1. Pd5Ga2Sn5 [C2/m]: ML-r2SCAN sunlight absorbed by an opaque piece 32.0 %
2. Al14Zn12Ga2Ag15 [I4/m]: ML-r2SCAN sunlight absorbed by an opaque piece 21.8 %
3. CaCu5Pd2 [Immm]: ML-r2SCAN sunlight absorbed by an opaque piece 33.0 %
4. Ru2MnGe [P4/mmm]: ML-r2SCAN sunlight absorbed by an opaque piece 46.0 %
5. Sc2CoIr [P4/mmm]: ML-r2SCAN sunlight absorbed by an opaque piece 46.1 %
6. praseodymium nitride (PrN) [Pmma]: ML-r2SCAN+rVV10 sunlight absorbed by an opaque piece 71.4 %
7. Pt3Ge [Immm]: ML-r2SCAN sunlight absorbed by an opaque piece 40.4 %
8. Mg4NiAu2 [P6_3mc]: ML-r2SCAN sunlight absorbed by an opaque piece 26.8 %